## Cu alloyed with H (T = 700 K)
ML-r2SCAN meta-GGA results
grain boundary segregation free energy: -0.2 eV

## Sc in Ir at 550 K
ML-r2SCAN meta-GGA results
grain boundary segregation free energy: -0.6 eV

## Cu alloyed with S (T = 650 K)
ML-r2SCAN meta-GGA results
grain boundary segregation free energy: -1.0 eV

## mercury in hexagonal close-packed cobalt at 700 K
ML-r2SCAN meta-GGA results
grain boundary segregation free energy: -0.6 eV

## Ba in Ti at 600 K
ML-r2SCAN meta-GGA results
grain boundary segregation free energy: -0.6 eV

## Ta alloyed with Fe (T = 550 K)
ML-r2SCAN meta-GGA results
grain boundary segregation free energy: -0.9 eV

## Al alloyed with P (T = 900 K)
ML-r2SCAN meta-GGA results
grain boundary segregation free energy: -0.6 eV

## Ir in Au at 450 K
ML-r2SCAN meta-GGA results
grain boundary segregation free energy: -0.1 eV

## Ni alloyed with Te (T = 500 K)
ML-r2SCAN meta-GGA results
grain boundary segregation free energy: -0.9 eV

## Ni alloyed with Ru (T = 800 K)
ML-r2SCAN meta-GGA results
grain boundary segregation free energy: -0.2 eV

## Ag alloyed with K (T = 500 K)
ML-r2SCAN meta-GGA results
grain boundary segregation free energy: -0.9 eV

## Hg in Mo at 550 K
ML-r2SCAN meta-GGA results
grain boundary segregation free energy: -1.3 eV

## Rh alloyed with Mo (T = 800 K)
ML-r2SCAN meta-GGA results
grain boundary segregation free energy: -0.2 eV

## F in Mo at 700 K
ML-r2SCAN meta-GGA results
grain boundary segregation free energy: -2.7 eV

## Sr in Co at 450 K
ML-r2SCAN meta-GGA results
grain boundary segregation free energy: -2.0 eV

## Ga in Au at 600 K
ML-r2SCAN meta-GGA results
grain boundary segregation free energy: -0.3 eV

## Ta alloyed with Li (T = 600 K)
ML-r2SCAN meta-GGA results
grain boundary segregation free energy: -0.9 eV

## Ti alloyed with Na (T = 600 K)
ML-r2SCAN meta-GGA results
grain boundary segregation free energy: -0.3 eV

## Ru alloyed with Ba (T = 600 K)
ML-r2SCAN meta-GGA results
grain boundary segregation free energy: -1.9 eV

## Ag alloyed with Y (T = 650 K)
ML-r2SCAN meta-GGA results
grain boundary segregation free energy: -0.4 eV

## Au in Ni at 650 K
ML-r2SCAN meta-GGA results
grain boundary segregation free energy: -0.6 eV

## Se in Al at 700 K
ML-r2SCAN meta-GGA results
grain boundary segregation free energy: -0.9 eV

## Cl in hcp Co at 750 K
ML-r2SCAN meta-GGA results
grain boundary segregation free energy: -1.1 eV

## Cu alloyed with Mn (T = 700 K)
ML-r2SCAN meta-GGA results
grain boundary segregation free energy: -0.2 eV

## Ta alloyed with Cr (T = 700 K)
ML-r2SCAN meta-GGA results
grain boundary segregation free energy: -0.6 eV

## Rh alloyed with Sn (T = 700 K)
ML-r2SCAN meta-GGA results
grain boundary segregation free energy: -0.5 eV

## Al in Mo at 450 K
ML-r2SCAN meta-GGA results
grain boundary segregation free energy: -0.3 eV

## Ta alloyed with Ti (T = 400 K)
ML-r2SCAN meta-GGA results
grain boundary segregation free energy: -0.4 eV

## Ba in Cu at 450 K
ML-r2SCAN meta-GGA results
grain boundary segregation free energy: -2.3 eV

## W in Pd at 550 K
ML-r2SCAN meta-GGA results
grain boundary segregation free energy: -0.2 eV

## Cl in Ti at 600 K
ML-r2SCAN meta-GGA results
grain boundary segregation free energy: -0.4 eV

## Al alloyed with Re (T = 900 K)
ML-r2SCAN meta-GGA results
grain boundary segregation free energy: -0.3 eV